Estimated by a model fitted to DFT

crystal & space group & system & method & result \\
\hline
4H-SiC & - & Cl occupying one C site with F substituting for C as its nearest neighbour & surrogate HSE06 & reaction energy gain for Cl_C(-1) + F_C(+1) → Cl_C–F_C(0) 1.86 eV \\
α-SnO & P4/nmm & Zr_Sn substitutional defect immediately neighbouring the C_i defect & ML-predicted HSE06 & pair binding energy at total charge +2 0.32 eV \\
zinc-blende GaAs & - & Mo_Ga-Ni_i pair & ML-predicted HSE06 & binding energy in the neutral charge state 0.32 eV \\
bixbyite Y2O3 & - & complex of As on the O site and substitutional Sr on the Y sublattice & estimated HSE06 & binding energy associated with As_O(-1) + Sr_Y(-1) → As_O–Sr_Y(-2) -0.22 eV \\
rhombohedral LaAlO3 & - & Cd occupying one La site in the first coordination shell of the Se-on-O substitution & ML-estimated HSE06 & binding energy (positive if they attract) (Cd_La(-1) + Se_O(0) → Cd_La–Se_O(-1)) 0.69 eV \\
polar orthorhombic HfO2 & - & complex of Nb replacing a Hf atom and Si replacing a Hf atom & ML-HSE06 & binding energy (positive if they attract) (Nb_Hf(-4) + Si_Hf(-2) → Nb_Hf–Si_Hf(-6)) -0.69 eV \\
anatase TiO2 & - & complex of Cu on the Ti site and Mo substituting for Ti & ML-predicted HSE06 & energy gain upon Cu_Ti(-3) + Mo_Ti(+2) → Cu_Ti–Mo_Ti(-1) 0.85 eV \\
bulk 2H-WSe2 & - & single F interstitial in the first coordination shell of the As-on-W substitution & ML-predicted HSE06 & binding energy of the complex formed via As_W(+1) + F_i(-1) → As_W–F_i(0) 0.44 eV \\
CuAu-I ordered InGaAs2 & P-4m2 & 1NN complex of one Al atom in place of a host In atom with one Sn atom in place of a host In atom, an ordered alloy & surrogate HSE06 & defect-pair binding energy for Al_In(0) + Sn_In(+1) → Al_In–Sn_In(+1) -0.05 eV \\
wurtzite AlN & - & silicon on the nitrogen site next to a V_N vacancy & ML-predicted HSE06 & binding energy for Si_N(+2) + v_N(+1) → Si_N–v_N(+3) 0.15 eV \\
bulk hexagonal BN & - & nearest-neighbour configuration of B on the N sublattice and a single Mo atom replacing B & ML-estimated HSE06 & charge-neutral pair binding energy 3.97 eV \\
wurtzite GaN & - & interstitial potassium beside a sodium atom occupying a gallium site & estimated HSE06 & binding energy (positive if they attract) (Na_Ga(0) + K_i(+1) → Na_Ga–K_i(+1)) 0.6 eV \\
bixbyite In2O3 & - & P_O-Co_i pair & estimated HSE06 & charge-neutral pair binding energy 1.33 eV \\
quartz (SiO2) & P3221 & complex of the Na_i defect and Mg on the Si sublattice at nearest-neighbour separation & ML-predicted HSE06 & complex binding energy for total charge 0 1.67 eV \\
zircon (ZrSiO4) & - & N on O's site next to interstitial Cu & estimated HSE06 & E_B (neutral) 4.35 eV \\
Hf0.5Zr0.5O2 in hafnia's polar orthorhombic form, with Hf and Zr in alternate (001) planes & - & substitutional S on the O site and an extra H atom between lattice sites on neighbouring sites & estimated HSE06 & energy released by the reaction S_O(-2) + H_i(-1) → S_O–H_i(-3) 0.52 eV \\